Machine-learning estimates, not calculations

{"formula": "α-quartz SiO2", "sg": "P3221", "case": "Re on Si's site next to interstitial F", "xc": "ML-estimated HSE06", "binding energy (positive if they attract) (Re_Si(-1) + F_i(-1) → Re_Si–F_i(-2)) [eV]": -0.24}
{"formula": "diamond cubic Si", "case": "Ag-Te pair (Ag_Si–Te_Si)", "xc": "ML-HSE06", "binding energy (positive if they attract) (between neutral defects) [eV]": 2.28}
{"formula": "monoclinic ZrO2", "case": "In-W pair (In_Zr–W_Zr)", "xc": "ML-estimated HSE06", "binding energy (positive if they attract) (In_Zr(-1) + W_Zr(+2) → In_Zr–W_Zr(+1)) [eV]": 0.6}
{"formula": "4H-SiC", "sg": "P63mc", "case": "Ag-Te pair (Ag_C–Te_C)", "xc": "estimated HSE06", "binding energy (positive if they attract) (Ag_C(-2) + Te_C(0) → Ag_C–Te_C(-2)) [eV]": 1.47}
{"formula": "HfO2", "sg": "Pca21", "case": "F-Lu pair (F_O–Lu_Hf)", "xc": "ML-HSE06", "binding energy (positive if they attract) (F_O(-1) + Lu_Hf(-1) → F_O–Lu_Hf(-2)) [eV]": 0.22}
{"formula": "wurtzite AlN", "sg": "P63mc", "case": "Te on N's site next to interstitial Na", "xc": "surrogate HSE06", "binding energy (positive if they attract) (Te_N(+2) + Na_i(+1) → Te_N–Na_i(+3)) [eV]": -0.67}